## YFe3B4S9O3 (space group R3)
ML-r2SCAN+U results
effective mass of holes: 3.04 m_e

## a-SiO2/(C,Sc)O_x/a-HfO2 (C:Sc = 75:25 in the interlayer)
ML-r²SCAN results
remark: a learned potential made the glass; this method failed a lab check; the HfO2 is largely crystalline
threshold-voltage change (ΔV_TH): -0.460 V

## KHfS2F (space group P21/m), Pm on K's site, in the growth that favours it most
ML-r2SCAN with HSE06 band edges results
remark: further charges may be stable
defect formation energy at mid-gap: -0.68 eV

## a-SiO2/(Lu,La)O_x/a-HfO2 (Lu:La = 50:50 in the interlayer)
ML-r²SCAN results
remark: a learned potential made the glass; this method failed a lab check; the HfO2 is largely crystalline
threshold-voltage change (ΔV_TH): -0.449 V

## TlUS3 (space group Pm-3m)
ML-r2SCAN+rVV10 results
remark: without LO-TO splitting
highest Γ-point phonon frequency: 291 1/cm

## TiBaF6 (space group P-1)
ML-r²SCAN results
K_0: 47.4 GPa

## ordered Cd0.75Zn0.25Se (space group P-43m, #215), point defect Cd_Zn, under the most favorable growth conditions for the defect
ML-r2SCAN+rVV10 with HSE06 band edges results
remark: further charges may be stable
defect formation energy at mid-gap: -0.05 eV

## amorphous Sn18Ge56Se26 (at.%)
ML-r2SCAN+rVV10 results
remark: a learned potential made the glass
Young's modulus: 51.3 GPa